Calculated results with some random noise added

approximate HSE06 hybrid DFT predicts that Zn incorporated on the Al sublattice paired with Zn incorporated on the Al sublattice in alpha-Al₂O₃ has a double acceptor level (-2/-1) above Ev of 1.51 eV.